Q: What does ML-r2SCAN meta-GGA give for Ba2HfO4 (I4/mmm)?
A: The mean linear thermal expansion at 300 K is 9 ppm/K.

Task: estimate the ML-r2SCAN+rVV10, quasi-harmonic to first order result for Gd2Hf2O7 (Fd-3m).
Answer: mean linear thermal expansion at 300 K by r2SCAN 10 10⁻⁶/K

Q: What does ML-r2SCAN+rVV10, quasi-harmonic to first order give for potassium bismuthide (Fm-3m, #225)?
A: The mean linear thermal expansion at 300 K by r2SCAN is 40 10⁻⁶/K.

Task: estimate the ML-r2SCAN+rVV10, quasi-harmonic to first order result for MgAl2S4 (I-4).
Answer: mean linear thermal expansion at 300 K by r2SCAN 6 10⁻⁶/K

Q: What does ML-r2SCAN, quasi-harmonic to first order give for MgBa3TiAl3P3O18 (P-6c2, #188)?
A: The mean linear thermal expansion at 300 K by r2SCAN is 5 10⁻⁶/K.

Q: What does ML-r2SCAN, quasi-harmonic to first order give for ordered BaMg0.5Zn3.5 (P-4m2, #115)?
A: The mean linear thermal expansion at 300 K by r2SCAN is 20 10⁻⁶/K.

Task: estimate the ML-r2SCAN+rVV10, quasi-harmonic to first order result for KRbSi3AgAs4 (P-1, #2).
Answer: mean linear thermal expansion at 300 K by r2SCAN 17 10⁻⁶/K

Task: estimate the ML-r2SCAN meta-GGA result for Ta8Nb8B15 (Cmcm, #63).
Answer: mean linear thermal expansion at 300 K 5 ppm/K

Q: What does ML-r2SCAN meta-GGA give for C11H12N2OS (Cm, #8)?
A: The mean linear thermal expansion at 300 K is 22 ppm/K.

Q: What does ML-r2SCAN, quasi-harmonic to first order give for Au2CSe (P1)?
A: The mean linear thermal expansion at 300 K by r2SCAN is 11 10⁻⁶/K.

Q: What does ML-r2SCAN+rVV10 give for ordered GaSb0.75As0.25 (P-43m, #215)?
A: The mean linear thermal expansion at 300 K is 7 ppm/K.

Q: What does ML-r2SCAN, quasi-harmonic to first order give for Ta2CrFe (Fm-3m, #225)?
A: The mean linear thermal expansion at 300 K by r2SCAN is 6 10⁻⁶/K.

Q: What does ML-r2SCAN meta-GGA give for Pr3LuNi3P4 (I41md)?
A: The mean linear thermal expansion at 300 K is 11 ppm/K.

Q: What does ML-r2SCAN, quasi-harmonic to first order give for tantalum monoboride (I4_1/amd, #141)?
A: The mean linear thermal expansion at 300 K by r2SCAN is 5 10⁻⁶/K.

Q: What does ML-r2SCAN meta-GGA give for KCu2Sb2Te6As3 (P3m1)?
A: The mean linear thermal expansion at 300 K is 18 ppm/K.

Task: estimate the ML-r2SCAN, quasi-harmonic to first order result for Na2Sr5Sn6Pt3O24 (P1, #1).
Answer: mean linear thermal expansion at 300 K by r2SCAN 8 10⁻⁶/K

Task: estimate the ML-r2SCAN, quasi-harmonic to first order result for C9H8Cl2O (P2_1/m, #11).
Answer: mean linear thermal expansion at 300 K by r2SCAN 24 10⁻⁶/K

Task: estimate the ML-r2SCAN meta-GGA result for Mg2IrO4 (I4_1/acd, #142).
Answer: mean linear thermal expansion at 300 K 6 ppm/K

Task: estimate the ML-r2SCAN meta-GGA result for AgInO2 (R-3m).
Answer: mean linear thermal expansion at 300 K 6 ppm/K

Task: estimate the ML-r2SCAN meta-GGA result for C17H18ClNO (P-1, #2).
Answer: mean linear thermal expansion at 300 K 23 ppm/K

Q: What does ML-r2SCAN, quasi-harmonic to first order give for Nb5B6 (Cmmm, #65)?
A: The mean linear thermal expansion at 300 K by r2SCAN is 5 10⁻⁶/K.

Q: What does ML-r2SCAN, quasi-harmonic to first order give for Nd3RuS6 (R-3, #148)?
A: The mean linear thermal expansion at 300 K by r2SCAN is 9 10⁻⁶/K.

Q: What does ML-r2SCAN meta-GGA give for dizirconium silicide (I4/mcm, #140)?
A: The mean linear thermal expansion at 300 K is 7 ppm/K.

Task: estimate the ML-r2SCAN, quasi-harmonic to first order result for Y2Ni2Nb (I-42m).
Answer: mean linear thermal expansion at 300 K by r2SCAN 9 10⁻⁶/K

Task: estimate the ML-r2SCAN, quasi-harmonic to first order result for Zr8Ti3Ga5Ni (P-1, #2).
Answer: mean linear thermal expansion at 300 K by r2SCAN 9 10⁻⁶/K

Task: estimate the ML-r2SCAN+U result for SrNi4O8 (R-3m).
Answer: mean linear thermal expansion at 300 K 6 ppm/K

Q: What does ML-r2SCAN, quasi-harmonic to first order give for aluminum vanadate (Cmmm, #65)?
A: The mean linear thermal expansion at 300 K by r2SCAN is 8 10⁻⁶/K.

Task: estimate the ML-r2SCAN, quasi-harmonic to first order result for HfTa4C4 (I4/m, #87).
Answer: mean linear thermal expansion at 300 K by r2SCAN 5 10⁻⁶/K

Q: What does ML-r2SCAN, quasi-harmonic to first order give for SmY2 (Ccce, #68)?
A: The mean linear thermal expansion at 300 K by r2SCAN is 10 10⁻⁶/K.

Task: estimate the ML-r2SCAN meta-GGA result for MoPt5Zn4 (P4/mmm).
Answer: mean linear thermal expansion at 300 K 11 ppm/K

Q: What does ML-r2SCAN, quasi-harmonic to first order give for NaLi3MoO5 (P-1, #2)?
A: The mean linear thermal expansion at 300 K by r2SCAN is 24 10⁻⁶/K.

Q: What does ML-r2SCAN, quasi-harmonic to first order give for Lu2HfO5 (Cmc21)?
A: The mean linear thermal expansion at 300 K by r2SCAN is 3 10⁻⁶/K.